Estimated by a model fitted to DFT

At the ML-predicted HSE06 level, the Li_Sr-V_O pair in tetragonal SrTiO3 shows a binding energy (positive if they attract) (Li_Sr(-1) + v_O(+2) → Li_Sr–v_O(+1)) of 0.17 eV.

According to surrogate r2SCAN, Co in interstitial configuration carrying total charge +1 in GeO2 (P3121) (α-quartz) has a migration enthalpy of 0.38 eV.

According to ML-predicted HSE06, Cl on C's site next to a vacancy of C in 3C-SiC has a binding energy (positive if they attract) (Cl_C(+1) + v_C(+2) → Cl_C–v_C(+3)) of 0.83 eV.

According to ML-HSE06, an interstitial vanadium atom complexed with an interstitial cobalt atom in monoclinic HfO2 (remark: shallow levels aren't counted) has a double donor level (2+/+) above Ev of 3.72 eV.

According to ML-estimated HSE06, one As atom in place of a host Al atom and Be on the Al sublattice on neighbouring sites in wurtzite AlN has a complex binding energy, As_Al(+2) + Be_Al(-1) → As_Al–Be_Al(+1) of 1.23 eV.

According to estimated HSE06, substitutional P on the Si sublattice next to a Na interstitial in Si2N2O (Cmc21) (remark: shallow levels aren't counted) has a transition level above valence band (+2/0) of 3.4 eV.

At the surrogate HSE06 level, the nearest-neighbour configuration of the Br-on-As substitution and interstitial N in zinc-blende AlAs (F-43m) shows a binding energy of the pair in charge state +1 of 1.46 eV.

According to ML-estimated r2SCAN, B on Ga moving with a neighbouring V_Ga in charge state -1 in GaSb (F-43m) (zinc-blende) has a long-range migration barrier of 2.09 eV.

According to ML-estimated HSE06, the Al_Sn-As_O pair in cassiterite (SnO2) (remark: shallow levels aren't counted) has a +2/0 level relative to the VBM of 2.08 eV.

At the ML-estimated HSE06 level, a complex of one Hf atom in place of a host Si atom and a single Ca atom replacing Si at nearest-neighbour separation in α-quartz SiO2 (P3221) (remark: shallow levels aren't counted) shows an energy of the +2/+1 transition below the conduction band bottom of 7.65 eV.

At the ML-HSE06 level, the Ga_Be-Ni_i pair in wurtzite BeO (remark: shallow levels aren't counted) shows a distance of the +1/-1 level below the conduction band of 2.7 eV.

According to ML-estimated HSE06, the As_Ge-Fe_i pair in diamond-cubic Ge (remark: shallow levels aren't counted) has a +2/+1 level relative to the VBM of 0.15 eV.

At the ML-HSE06 level, a nearest-neighbor pair of Zr at an Al site and As replacing an O atom in theta-Al2O3 (C2/m) shows a complex binding energy for total charge +4 of -1.19 eV.

At the estimated HSE06 level, Al on Mg's site next to C on O's site in rock-salt MgO shows a binding energy for E_F pinned at mid-gap of 0.87 eV.

At the ML-predicted HSE06 level, the Br_O-Cl_i pair in zircon-type ZrSiO4 shows a binding energy (positive if they attract) (Br_O(-1) + Cl_i(-1) → Br_O–Cl_i(-2)) of 0.26 eV.

At the ML-estimated r2SCAN level, Se_int, q = -2 in BAs (zinc-blende) shows a kinetic barrier to long-range diffusion of 1.68 eV.